Surrogate-model predictions

compound & theory & remark & interfacial work of separation [J/m^2] \\
\hline
cubic PrB$_{6}$ (111) on top of cubic K$_{2}$SiF$_{6}$ (111) & ML-estimated r2SCAN+rVV10 & this method failed a lab check: work of separation & 0.42 \\
P-62m Pd2Si(11-21) on Fm-3m ThSe(100) & ML-estimated r2SCAN+rVV10 & - & 2.03 \\
hexagonal Co (10-10) on top of tetragonal SnO$_{2}$ (101) & ML-estimated r2SCAN+rVV10 & this method failed a lab check: work of separation & 1.98 \\
R-3m KLaO2(10-14) on P63/mmc LaSeF(10-10) & ML-estimated r2SCAN+rVV10 & - & 0.46 \\
hexagonal Ti (0001) on top of cubic Ge (100) & ML-estimated r2SCAN+rVV10 & this method failed a lab check: work of separation & 3.01 \\
cubic VTc (111) on top of hexagonal K$_{3}$P (0001) & ML-estimated r2SCAN+rVV10 & this method failed a lab check: work of separation & 0.86 \\
hexagonal Sr (10-11) on top of tetragonal LaSF (001) & ML-estimated r2SCAN+rVV10 & this method failed a lab check: work of separation & 0.93 \\
cubic Ir$_{2}$P (110) on top of cubic Gd$_{2}$O$_{3}$ (110) & ML-estimated r2SCAN+rVV10 & this method failed a lab check: work of separation & 1.68 \\
Pnma PtGe(001) on I4/m Zr5Te4(100) & ML-estimated r2SCAN+rVV10 & - & 1.15 \\
trigonal Ti$_{3}$O (0001) on top of rhombohedral CaCO$_{3}$ (0001) & ML-estimated r2SCAN+rVV10 & this method failed a lab check: work of separation & 1.82 \\
orthorhombic PtSi (101) on top of hexagonal LaGa$_{2}$ (0001) & ML-estimated r2SCAN+rVV10 & - & 2.9 \\
orthorhombic BaAg$_{2}$ (011) on top of TiSi$_{2}$ (010) (Cmcm) & ML-estimated r2SCAN+rVV10 & - & 1.55 \\